Neural-network predictions for possibly hypothetical materials (not first-principles results)

orthorhombic Ac2 S3 (#70) by ML-r2SCAN meta-GGA -> ε_inf 4.96
interface of β-Al0.5In0.25Ga1.25O3 with β-AlGaO3, coherently strained to (001)-oriented β-Al0.25Ga1.75O3 by an ML model of a dielectric-dependent hybrid+SOC (remark: this method failed a lab check) -> VBM of β-Al0.5In0.25Ga1.25O3 relative to β-AlGaO3 0.19 eV
interface of ZnSe with ZnMgS (Zn content 37.5%), coherently strained to (001)-oriented InP by ML-HSE06+SOC (remark: this method failed a lab check) -> CBM of Zn0.375Mg0.625S relative to ZnSe 0.47 eV
MnH10As4O16 (P-1) by ML-r2SCAN+U -> rigidity modulus 18.4 GPa